Calculated results with some random noise added

At the approximate r2SCAN level, Ag in interstitial configuration in charge state 0 in BN (hexagonal, unpaired electrons: 1) shows a migration barrier (within the (0 0 1) plane) of 0.16 eV. According to approximate HSE06, Y hopping via vacancies in HfO2 in P21/c (monoclinic, on Hf's site, paired with a vacancy of Hf, charge -5) (remark: The guest and the vacancy have formal charges of one sign, so they may repel, and be kept together only by the definition) has a kinetic barrier to long-range diffusion (along [0 0 1]) of 2.44 eV. At the approximate r2SCAN level, the P interstitial, q = +1 in BAs in F-43m (zinc-blende) shows a long-range migration barrier (in all three dimensions) of 1.35 eV.